Compound, Space group, Theory, Room-temperature resistivity [μΩ-cm]
Pd5ZnSe, P4/mmm, ML-r2SCAN meta-GGA, 28
Y6SiS5, C2/m, ML-r2SCAN meta-GGA, 22
Ti7CaO4, R3m, ML-r2SCAN meta-GGA, 76
Al2MgLa3Ca4Ba6, Pmc21, ML-r2SCAN meta-GGA, 193
Hf3Ti3C4Bi2, P3m1, ML-r2SCAN meta-GGA, 21
Zr3Sn, Pm-3m, ML-PBEsol+SOC, 55
Zn3Mg21La8Ge16, P31m, ML-r2SCAN meta-GGA, 90
SiHf, P21/m, ML-r2SCAN meta-GGA, 19
Mg3Cu3SnPb3, Pm-3m, ML-r2SCAN meta-GGA, 12
Ga4Cr4Ca3, I-43m, ML-r2SCAN meta-GGA, 127
YTmCoRhPb, P4mm, ML-r2SCAN meta-GGA, 35
Nd3Cu4In2Ge2, Immm, ML-DFT (PBEsol), 33
ordered Rb0.25K0.75Si2, P6/mmm, ML-r2SCAN meta-GGA, 34
Ni2SrTe2, I4/mmm, ML-r2SCAN meta-GGA, 65
Ga7NaTe, P-6m2, ML-DFT (PBEsol), 28
NiTiTa2MgB7, Cmm2, ML-r2SCAN meta-GGA, 18
BiRe2Ga, P-6, ML-PBEsol+SOC, 62
Ru2Sc2C3, C2/m, ML-DFT (PBEsol), 60
GaLa3, Pm-3m, ML-r2SCAN meta-GGA, 134
Zn4Co3Ge2Pd6, I4/mmm, ML-DFT (PBEsol), 13
Sc2WFe5B2, P4/mbm, ML-r2SCAN meta-GGA, 58
LaIr, Cmcm, ML-PBEsol+SOC, 40
Ta2MoN3, P-62m, ML-r2SCAN meta-GGA, 26
AlTi4Sr3, P63/mmc, ML-DFT (PBEsol), 94
InNiTm, P-62m, ML-r2SCAN meta-GGA, 40
HgAgLu2, Fm-3m, ML-r2SCAN meta-GGA, 22
V15Ti5O16, P6mm, ML-DFT (PBEsol), 97
Al3CuEr3Ge2, P-62m, ML-r2SCAN meta-GGA, 36
V3SrNSe4, Cmc21, ML-r2SCAN meta-GGA, 167
Mn2ZnC, R3m, ML-r2SCAN meta-GGA, 39
ReMg2DySiB4, Cmmm, ML-DFT (PBEsol), 26
Ta10SrK, Pmmm, ML-r2SCAN meta-GGA, 66